## Cu3Au(111) on an YF3(111) (β-YF3 type) substrate
ML-r²SCAN+rVV10 results
remark: this method failed a lab check
work of adhesion (capped at twice the metal surface energy): 0.54 J m⁻²

## NiAl(110) on TaB(111) (CrB structure)
ML-r²SCAN+rVV10 results
remark: this method failed a lab check
work of adhesion (capped at twice the metal surface energy): 3.80 J m⁻²

## CoAl(110) on a CaSnO3(001) (orthorhombic perovskite type) substrate
ML-r²SCAN+rVV10 results
remark: this method failed a lab check
work of adhesion (capped at twice the metal surface energy): 2.27 J m⁻²

## Zn(0001) on Nb2O5(110) (B-type pentoxide structure)
ML-r²SCAN+rVV10 results
remark: this method failed a lab check
work of adhesion (capped at twice the metal surface energy): 0.66 J m⁻²